Source of all values: a machine-learned model estimating the named method's output, not calculations or measurements. Some random noise has been added.

The entry for the Ti interstitial at the interface of TiGe2 (C54) on Si(111) (remark: an idealized interface) records the ML-r2SCAN segregation energy (negative when the best interface site is more stable than a site inside the semiconductor) as -1.3 eV.
For the segregation energy (best interface site versus semiconductor bulk, negative values favour pile-up) for a single Fe interstitial placed at the RhSn (relaxed from COD 1538742)-on-Si(111) interface (remark: an idealized interface), the ML-r2SCAN value is -2.7 eV.
This section concerns substitutional Te on the Si site at the interface of SiGe(001) with an overlayer of amorphous La0.9Ga0.1O1.5 (remark: an idealized interface; a learned potential made the glass), whose segregation energy (final minus initial energy as the dopant leaves the semiconductor interior for the best interface site) in ML-r2SCAN is -1.4 eV.
Result for CoSi2 on Si(110) with Be on the Si sublattice at the interface (remark: an idealized interface), ML-r2SCAN level, interfacial dopant segregation energy: -1.9 eV.
The ML-r2SCAN result for the interface segregation energy (referenced to the dopant inside the semiconductor, negative if the best interface site attracts it) of interstitial H at the V3Ge (relaxed from COD 1538974)/Si(001) interface (remark: an idealized interface) is -1.53 eV.
The ML-r2SCAN functional places the energy of segregation (dopant at the optimal interface site minus dopant in the semiconductor) for Be on a host lattice site at the interface of Ni3Ge on Si(111) (remark: an idealized interface) at about -2.4 eV.
ML-r2SCAN | In at a site normally held by Si at the interface that Si(001) forms with LaC2 (remark: an idealized interface) | bulk-to-interface segregation energy | -1.1 eV
This section concerns Al at an interstitial site at the HfRu/Si(110) interface (remark: an idealized interface), whose bulk-to-interface segregation energy in ML-r2SCAN is -3.1 eV.
[ML-r2SCAN] The best-site segregation energy (interface minus semiconductor interior) for an interstitial Na atom located at the SiGe(110)/ZrGe2 boundary (remark: an idealized interface) is -1.6 eV.
With exchange and correlation described by ML-r2SCAN, the interfacial segregation energy (energy at the preferred interface site, taking the semiconductor interior as zero) for Bi on the Ge sublattice at the TaC/Ge(110) interface (remark: an idealized interface) is -1.7 eV.
